Properties predicted by machine learning for materials that may not exist (not first-principles results):

[ML-r2SCAN+rVV10 shifted to the HSE06 gap] TlLi2Ge2Br7 (space group Imm2): efficiency of an ideal solar cell 0.5 μm thick by direct absorption = 19 %
[ML-r2SCAN+rVV10] NiIn2Se4 (space group P1), at 300 K: lattice thermal conductivity = 2.1 W/(m K)
[ML-r2SCAN+rVV10] BP (111)B on Si₂N₂O (110), fit 2: interface dipole = 0.4 eV
[ML-r2SCAN+rVV10] Immm Ti3B4(001) on I-42d AgInSe2(110): shortest distance across = 2.4 Å